| Crystal | Space group | Case | Method | Formation energy of a close antisite pair [eV] |
|---|---|---|---|---|
| (H$_3$O)$_2$MgHf$_2$(VO$_4$)$_6$·2H$_2$O | P1 | Mg and Hf on each other's sites, charge: 0 | ML-r2SCAN+rVV10 | 0.47 |
| Cs$_6$AlRe$_5$O$_{20}$ | C2/c | Re and Al on each other's sites, charge: 0 | ML-r2SCAN meta-GGA | 2.03 |
| rutile tellurium dioxide | - | O and Te on each other's sites, charge: 0 | ML-r2SCAN+U | 4.96 |
| TiIrSi | P-62m | Ti and Ir on each other's sites, charge: 0 | ML-r2SCAN meta-GGA | 1.40 |
| ErScSi | P3m1 | Er and Sc on each other's sites, charge: 0 | ML-r2SCAN meta-GGA | 0.19 |
| FeVW$_6$Se$_{16}$ | Amm2 | Fe and W on each other's sites, charge: 0 | ML-r2SCAN meta-GGA | 2.14 |
| BaTiPb$_3$O$_9$ | P-6c2 | Pb and Ti on each other's sites, charge: 0 | ML-r2SCAN meta-GGA | 0.45 |
| TaV | Fd-3m | Ta and V on each other's sites, charge: 0 | ML-r2SCAN meta-GGA | 0.32 |
| PtAgBi | F-43m | Bi and Pt on each other's sites, charge: 0 | ML-r2SCAN meta-GGA | 1.93 |
| tetragonal TbPd₂Si₂ | I4/mmm | Pd/Si site exchange, charge: 0 | ML-r2SCAN meta-GGA | 1.70 |
| ScNi4Si | Cmmm | Si and Sc on each other's sites, charge: 0 | ML-r2SCAN meta-GGA | 2.29 |
| indium arsenate (InAsO$_4$) | C2/m | In and As on each other's sites, charge: 0 | ML-r2SCAN meta-GGA | 3.38 |
| Y$_8$In$_{10}$Ag$_3$W | Pmmn | Ag and W on each other's sites, charge: 0 | ML-r2SCAN meta-GGA | 0.41 |
| Sr$_2$AlSbO$_6$ | C2/m | Al and Sb on each other's sites, charge: 0 | ML-r2SCAN+U | 1.17 |
| Sc6Si5 | Ibam | Si and Sc on each other's sites, charge: 0 | ML-r2SCAN meta-GGA | 3.28 |
| Ca$_4$Mg$_{11}$Sc$_4$Co$_6$Ag$_5$ | P4mm | Co and Mg on each other's sites, charge: 0 | ML-r2SCAN meta-GGA | 0.34 |